About these data: all values are estimated by a machine-learned model of the named method and are neither calculated nor measured. Some random noise has been added.

Note that the ML-DFT-r2SCAN interface segregation energy (lowest-energy interface site minus semiconductor bulk site) for Bi on the Si sublattice at an interface site in the alpha-FeSi2/silicon(100) stack (remark: an idealized interface) is -1.99 eV.
The ML-DFT-r2SCAN value of the interface segregation energy for a substitutional P atom at the interface between vanadium digermanide and silicon(110) (remark: an idealized interface) is -1.6 eV.
The segregation energy (final minus initial energy as the dopant leaves the semiconductor interior for the best interface site) obtained with ML-DFT-r2SCAN for C substituting for Ge at an interface site in the Pt2Ga3 (relaxed from COD 7221119)/germanium(100) stack (remark: an idealized interface) is -0.3 eV.
The relaxed separation work that ML-DFT-r2SCAN assigns to the CuAu(101)/tungsten disilicide (101) interface after the addition of 3.7 atoms of Al per square nanometre (remark: not checked against measurements) is 1.97 J/m2.
What does ML-DFT-HSE06 give for the overall cluster binding energy (all species neutral, positive when more stable than the fully separated parts) of a monovacancy with three Mg and one As substituted in its first shell in α-Ge? about 4.39 eV.
The ML-r2SCAN+rVV10 functional places the relaxed work of separation (impurity left on the energetically preferred surface) for the beryllium(0001)/Ti-terminated titanium diboride (0001) interface with 1/4 ML of B (remark: this method has passed no lab check, and failed one on pairs that react) at 4.2 J/m2.
